Surrogate-model predictions

orthorhombic MgSiN2(010)/tetragonal CsAuCl3(001) by ML-predicted r²SCAN+rVV10 -> work of interfacial separation 0.44 J/m²
rhombohedral Ti8C5(01-15)/body-centered cubic Na(110) by ML-predicted r²SCAN+rVV10 -> work of interfacial separation 1.14 J/m²
cubic VFeSb(110)/orthorhombic SiSe2(100) by ML-predicted r²SCAN+rVV10 -> work of interfacial separation 0.77 J/m²
I4/mmm Y2BiO2(103) on Fm-3m ThN(100) by ML-predicted r²SCAN+rVV10 -> work of interfacial separation 1.63 J/m²
rhombohedral LiCoO2(0001)/cubic SrCl2(111) by ML-predicted r²SCAN+rVV10 -> work of interfacial separation 0.29 J/m²
α-Th(100)/L12 TmIn3(110) by ML-predicted r²SCAN+rVV10 -> work of interfacial separation 2.21 J/m²
tetragonal Ta2Ni(110)/hexagonal HfB2(10-11) by ML-predicted r²SCAN+rVV10 -> work of interfacial separation 5.1 J/m²
P6222 NbSi2(10-10) on P6/mmm AlB2(10-11) by ML-predicted r²SCAN+rVV10 -> work of interfacial separation 2.71 J/m²
B1 MgO(100)/rhombohedral Sb2TeSe2(0001) by ML-predicted r²SCAN+rVV10 -> work of interfacial separation 0.32 J/m²
I4/m Nb5Se4(110) on Pm-3m YB6(110) by ML-predicted r²SCAN+rVV10 -> work of interfacial separation 1.32 J/m²
tetragonal PbF4(001)/orthorhombic SrHfO3(101) by ML-predicted r²SCAN+rVV10 -> work of interfacial separation 1.45 J/m²
rutile-type RuO2(100)/orthorhombic LaGaO3(001) by ML-predicted r²SCAN+rVV10 (remark: this method failed a lab check: work of separation) -> work of interfacial separation 2.39 J/m²